Compound & Space group & Theory & Remark & Result \\
\hline
potassium uranium selenide KU$_2$Se$_6$ & Immm & ML-r²SCAN & - & ρ(300 K) 78 uOhm cm \\
β-Al0.25In0.5Ga1.25O3/β-AlIn0.5Ga0.5O3 on β-Ga2O3(−201) & - & an ML model of a dielectric-dependent hybrid with spin–orbit coupling & this method failed a lab check & CBO (β-AlIn$_{0.5}$Ga$_{0.5}$O$_3$ − β-Al$_{0.25}$In$_{0.5}$Ga$_{1.25}$O$_3$) 0.33 eV \\
a-HfO$_2$ with a largely disordered NiW overlayer & - & ML-r²SCAN & a learned potential made the glass; this method failed a lab check & effective work function 4.13 eV \\
Mo$_2$N/InAs(110) contact & - & ML-r2SCAN with HSE06 band edges & this method failed a lab check & Schottky barrier height for electrons -0.51 eV \\